## amorphous Si2Y2S7 on In2AsP
ML-r2SCAN with hybrid band edges results
remark: a learned potential made the glass; this method failed a lab check
electron tunneling barrier: 2.50 eV